Q: What does ML-HSE06 hybrid DFT give for an Al-for-Zn substitution (Al_Zn) in Ca5O6Zn in C2/m, monoclinic (remark: further charges may be stable)?
A: The transition level above valence band (+1/0) is 4.58 eV.

Task: estimate the ML-HSE06 hybrid DFT result for a F-for-Se substitution (F_Se) in AlGaSe5Sr2 in Cmc2_1, orthorhombic (remark: further charges may be stable).
Answer: transition level above valence band (+1/0) 2.22 eV

Task: estimate the ML-r2SCAN with HSE06 band edges result for a N-for-O substitution (N_O) in Bi4O7 in P-1, triclinic (remark: further charges may be stable).
Answer: transition level above valence band (+1/0) 0.79 eV

Q: What does ML-DD-RSH-CAM give for an I-for-Se substitution (I_Se) in Al2Se5 in C2/m, monoclinic (remark: further charges may be stable)?
A: The transition level above valence band (+1/0) is 1.55 eV.

Q: What does ML-HSE06 hybrid DFT give for Si on Mg's site in Mg2Si2As3P in C2 (remark: further charges may be stable)?
A: The transition level above valence band (+1/0) is 1.40 eV.

Q: What does ML-HSE06 hybrid DFT give for the O self-interstitial (O_i) in Hf7O16Pb in P-1, triclinic (remark: further charges may be stable)?
A: The transition level above valence band (+1/0) is 0.98 eV.

Q: What does ML-r2SCAN+rVV10 with HSE06 band edges give for interstitial As in K2In2As3 in C2/m (remark: further charges may be stable)?
A: The transition level above valence band (+1/0) is 0.34 eV.

Task: estimate the ML-HSE06 hybrid DFT result for a Si antisite on the N site (Si_N) in N2SiSr in Pmma, orthorhombic (remark: further charges may be stable).
Answer: transition level above valence band (+1/0) 1.19 eV

Q: What does ML-r2SCAN with HSE06 band edges give for N on O's site in Ba4PtTi2O10 in Cmce (remark: further charges may be stable)?
A: The transition level above valence band (+1/0) is 1.04 eV.

Task: estimate the ML-r2SCAN with HSE06 band edges result for Ta on Zr's site in ZrO2 in Pbca (remark: further charges may be stable).
Answer: transition level above valence band (+1/0) 4.57 eV

Task: estimate the ML-HSE06 hybrid DFT result for Nb on Bi's site in BiNbO4 in I41/a (remark: further charges may be stable).
Answer: transition level above valence band (+1/0) 3.15 eV

Q: What does ML-HSE06 hybrid DFT give for a Pm-for-Mg substitution (Pm_Mg) in MgSe2Zn in Pna2_1, orthorhombic (remark: further charges may be stable; 4f levels left out)?
A: The transition level above valence band (+1/0) is 2.99 eV.

Task: estimate the ML-DD-RSH-CAM result for Si on Al's site in Ca3Al2N4 in C2/c (remark: further charges may be stable).
Answer: transition level above valence band (+1/0) 4.25 eV

Q: What does ML-r2SCAN+rVV10 with HSE06 band edges give for a Zr-for-La substitution (Zr_La) in Bi4Cu3La3 in I-43d, cubic (remark: further charges may be stable)?
A: The transition level above valence band (+1/0) is 0.51 eV.

Q: What does ML-r2SCAN+rVV10 with HSE06 band edges give for a W-for-Nb substitution (W_Nb) in Cu6NbTe8V in P-42m, tetragonal (remark: further charges may be stable)?
A: The transition level above valence band (+1/0) is 0.95 eV.

Q: What does ML-r2SCAN with HSE06 band edges give for a B atom occupying a Cu lattice site in La3CuGeS7 in P63, No. 173 (remark: further charges may be stable)?
A: The transition level above valence band (+1/0) is 1.81 eV.